Crystal, Method, Contact potential difference V_CPD [eV]
cubic BaNbO3(111)/fcc cobalt(111) interface, ML-r2SCAN+rVV10, -1.10
titanium disilicide (001) [Fddd]/cubic SrTl(100) interface, ML-r2SCAN+rVV10, -0.16
orthorhombic platinum silicide (100)/cubic yttrium phosphide (100) interface, ML-r2SCAN+rVV10, 1.00
hexagonal tantalum diboride (10-11)/orthorhombic titanium monosilicide (110) interface, ML-r2SCAN+rVV10, 0.38
orthorhombic scandium monosilicide (111)/hexagonal NdGa2(0001) interface, ML-r2SCAN+rVV10, -0.04
"tetragonal TaMoN(001)/cubic Cu3Au(110) interface, lattice match 2", ML-r2SCAN+rVV10, -1.83
P-6m2 WC(11-20) on P63/mmc AlTi4N3(0001), ML-r2SCAN+rVV10, -0.19
"cubic iridium(111)/cubic Nb3Pt(100) interface, lattice match 2", ML-r2SCAN+rVV10, 1.39
"β-Mo2N(001)/hexagonal ruthenium(10-10) interface, lattice match 2", ML-r2SCAN+rVV10, -1.15
Pnma PdGe(111) on I41/amd YGe2(001), ML-r2SCAN+rVV10, 0.21
"hexagonal LaCu2(10-11)/trigonal Ti6O(0001) interface, lattice match 4", ML-r2SCAN+rVV10, -1.36
I4/mmm WSi2(001) on Pm-3m LaZn(100), ML-r2SCAN+rVV10, 0.95
tetragonal titanium trialuminide (112)/rutile iridium oxide (110) interface, ML-r2SCAN+rVV10, -1.82
tetragonal tin(110)/rhombohedral PdCoO2(01-12) interface, ML-r2SCAN+rVV10, -0.51
P63/mmc Ho(10-10) on Pmmn Ag3Sn(001), ML-r2SCAN+rVV10, -0.92
Fm-3m LaS(100) on P63/mmc Mg(0001), ML-r2SCAN+rVV10, -1.87
hexagonal Ti2GaC(0001)/hexagonal niobium gallium carbide (0001) interface, ML-r2SCAN+rVV10, 0.01
cubic yttrium phosphide (100)/hexagonal YGa2(0001) interface, ML-r2SCAN+rVV10, 0.35
"tetragonal Ti5Si4(001)/cubic PtAl(110) interface, lattice match 3", ML-r2SCAN+rVV10, -1.02
tetragonal copper dialuminide (211)/cubic niobium-tin(100) interface, ML-r2SCAN+rVV10, 0.72
bcc molybdenum(111)/cubic LaPd3(111) interface, ML-r2SCAN+rVV10, 0.30
I4/mcm Hf2Ge(112) on Pm-3m TaIr3(111), ML-r2SCAN+rVV10, -1.52
trigonal tantalum hemicarbide (0001)/tetragonal dihafnium silicide (001) interface, ML-r2SCAN+rVV10, 0.55
Pm-3m AuZn(111) on Pm-3m ZrIr3(111), ML-r2SCAN+rVV10, -0.17
orthorhombic Cu2SnTe3(101)/cubic LaRh2(111) interface, ML-r2SCAN+rVV10, 1.57
"hexagonal SrPd5(0001)/cubic CoGa(111) interface, lattice match 2", ML-r2SCAN+rVV10, 0.61
cubic dititanium carbide (110)/hexagonal Nb3S4(10-10) interface, ML-r2SCAN+rVV10, -0.41
hexagonal palladium silicide (11-21)/titanium disilicide (001) [Fddd] interface, ML-r2SCAN+rVV10, 1.38
Pm-3m TiRe(111) on Cmcm Hf3AlN(010), ML-r2SCAN+rVV10, 0.08
"ε-Cu15Si4(110)/fcc platinum(100) interface, lattice match 3", ML-r2SCAN+rVV10, -1.35
"monoclinic tantalum diarsenide (20-1)/cubic V3Sn(111) interface, lattice match 4", ML-r2SCAN+rVV10, 1.14
bcc sodium(100)/cubic lanthanum tristannide (111) interface, ML-r2SCAN+rVV10, -1.25